Output of a DFT surrogate (not simulated directly).

Crystal, Space group, System, Functional, Remark, Result
(001) chalcopyrite SnMnAs2 surface, -, -, ML-r2SCAN meta-GGA, -, surface energy 0.72 J/m2
melt-quenched amorphous (TiO2)0.863(Nb2O5)0.053(BaO)0.084, -, -, ML-r²SCAN+rVV10, a learned potential made the glass, density 4.21 g/cm³
YBi(PO4)2, P63/mmc, "(10-10) surface, from the bulk band edges", ML-HSE06 hybrid DFT, -, ionization potential 8.13 eV
orthorhombic SrH2F4, Fddd, -, ML-r2SCAN meta-GGA, -, electron effective mass 0.57 m_e